| Compound | Functional | Free energy of grain boundary segregation [eV] |
|---|---|---|
| Ga in Pd at 900 K | ML-r2SCAN meta-GGA | -0.2 |
| Re dissolved in Mo at 900 K | ML-r2SCAN meta-GGA | -0.3 |
| Ba dissolved in Rh at 800 K | ML-r2SCAN meta-GGA | -2.1 |
| Tl dissolved in Mo at 450 K | ML-r2SCAN meta-GGA | -1.4 |